Calculated results with some random noise added

With approximate HSE06, we obtain for the Mg_Hf-Sn_Hf complex in monoclinic HfO2 (remark: the host may rearrange around Mg_Hf–Sn_Hf(+1); a lower state of Mg_Hf–Sn_Hf(+1) may be missing) a +1/0 thermodynamic level (from VBM) of 0.76 eV. With approximate HSE06, we obtain for Ge on C's site next to O on C's site in C (space group Fd-3m) a defect-pair binding energy for Ge_C(0) + O_C(-2) → Ge_C–O_C(-2) of 3.17 eV. Calculations on substitutional F on the S sublattice next to a Nb atom occupying a Mo site in 2H-MoS2 with approximate HSE06 yield a ε(0/-1) above the valence band maximum of 0.85 eV. With approximate HSE06, we obtain for interstitial H directly beside Sc at a site normally held by Mg in rock-salt MgO a binding energy for Sc_Mg(+1) + H_i(+1) → Sc_Mg–H_i(+2) of -0.23 eV. Calculations on Zr_int [+4] in BeO (space group P63mc) (wurtzite) with approximate r2SCAN (remark: In r2SCAN a form with the displaced host atom further from the guest, or the host further rearranged, lies up to 0.1 eV below the lowest compact form) yield a diffusion barrier (in all three dimensions) of 1.91 eV. Calculations on the P_C-V_C pair in 4H-SiC (space group P63mc) with approximate HSE06 yield a +2/+1 level, VBM-referenced of 1.16 eV. With approximate HSE06, we obtain for the N_O-Y_Ge pair in alpha-quartz GeO2 (space group P3121) (remark: N_O–Y_Ge(+3) can rearrange into a lower defect; N_O–Y_Ge(+3) may not be converged; N_O–Y_Ge can rearrange into a lower defect; a lower state of N_O–Y_Ge(+3) may be missing; the host may rearrange around N_O(+2); Y_Ge can rearrange into a lower defect; the host may rearrange around Y_Ge(+2); a lower state of Y_Ge(+2) may be missing) a binding energy evaluated at the host's own trapped hole's level of 1.88 eV. Calculations on Ar atom at an interstitial site carrying total charge 0 in SnO (space group P4/nmm) (tetragonal) with approximate r2SCAN (remark: The lowest form's or the saddle's largest moves, in the smaller cell and then in HSE06, add up to over 0.8 Å, so HSE06's value is less sure) yield a migration energy (within the (0 0 1) plane) of 0.52 eV. With approximate HSE06, we obtain for an interstitial Li atom as a nearest neighbour of substitutional B on the Ga site in zinc-blende GaAs a binding energy of the pair in charge state +1 of -0.03 eV. Calculations on a complex of Y at a site normally held by Hf and the Mg_Hf substitutional defect at nearest-neighbour separation in Hf0.5Zr0.5O2 in hafnia's polar orthorhombic form, with Hf and Zr in alternate (001) planes with approximate HSE06 (remark: Mg_Hf–Y_Hf can rearrange into a lower defect; the host may rearrange around Mg_Hf(+1); a lower state of Mg_Hf(+1) may be missing) yield a binding energy (attraction positive) for Mg_Hf(+1) + Y_Hf(-1) → Mg_Hf–Y_Hf(0) of 0.87 eV. Calculations on the N_O-Zr_Ga complex in beta-Ga2O3 with approximate HSE06 (remark: N_O–Zr_Ga(+5) may not be converged; the host may rearrange around N_O–Zr_Ga(+5)) yield an association energy for N_O(+4) + Zr_Ga(+1) → N_O–Zr_Ga(+5) of -2.49 eV. Calculations on the N_O-N_O pair in θ-Al2O3 (space group C2/m) with approximate HSE06 yield a transition level above valence band (+2/0) of 1.5 eV.